compound & symmetry & system & functional & remark & result \\
\hline
Cu$_2$NiSi & #216 & (100) face & ML-DFT (r2SCAN) & - & work function 4.6 eV \\
Sm/ZnTe(110) Schottky junction & - & - & ML-DFT (r2SCAN) & - & interface energy -2.4 J/m² \\
K$_3$AcV$_2$Se$_8$ & #14 & - & ML-DFT (r2SCAN) & - & electron effective mass 4 electron masses \\
largely disordered BeIr gate on amorphous ZrO$_2$ & - & - & ML-DFT (r2SCAN) & a learned potential made the glass & unrelaxed work of separation 3.2 J/m² \\